Formula; Theory; Remark; Electron injection barrier [eV]
tetragonal Zr3Te(100)/cubic strontium sulfide (100) contact; ML-r2SCAN+rVV10 with HSE06 band edges; this method failed a lab check; 0.34
cubic Laves phase YRh2(111)/orthorhombic osmium diphosphide (010) contact, fit 2; ML-r2SCAN+rVV10 with HSE06 band edges; this method failed a lab check; 0.25
orthorhombic Ti9Se2(100)/trigonal magnesium bromide (0001) contact; ML-r2SCAN+rVV10 with HSE06 band edges; this method failed a lab check; 0.65
monoclinic Ti8Se3(001)/cubic zinc sulfide (110) contact; ML-r2SCAN+rVV10 with HSE06 band edges; this method failed a lab check; 1.03
cubic AuZn(100)/rhombohedral sodium lutetium sulfide (10-14) contact; ML-r2SCAN+rVV10 with HSE06 band edges; this method failed a lab check; 0.83
Fm-3m TbTe(100) on P4/nmm BaHfN2(001), fit 2; ML-r2SCAN+rVV10 with HSE06 band edges; "this method failed a lab check; 4f levels left out"; 0.94
tetragonal copper dialuminide (101)/rhombohedral bismuth selenide (0001) contact; ML-r2SCAN+rVV10 with HSE06 band edges; this method failed a lab check; -0.85
tetragonal titanium trialuminide (101)/orthorhombic SrN6(011) contact; ML-r2SCAN+rVV10 with HSE06 band edges; this method failed a lab check; 1.55
rhombohedral titanium(III) oxide (11-20)/tetragonal manganese dioxide (100) contact, fit 2; ML-r2SCAN+rVV10 with HSE06 band edges; this method failed a lab check; 0.18
tetragonal molybdenum dioxide (100)/cubic scandium oxide (110) contact; ML-r2SCAN+rVV10 with HSE06 band edges; this method failed a lab check; 2.71
orthorhombic yttrium monosilicide (010)/cadmium metagermanate (0001) (R-3) contact; ML-r2SCAN+rVV10 with HSE06 band edges; this method failed a lab check; -0.48
cubic scandium antimonide (100)/cubic cadmium fluoride (111) contact; ML-r2SCAN+rVV10 with HSE06 band edges; this method failed a lab check; 0.12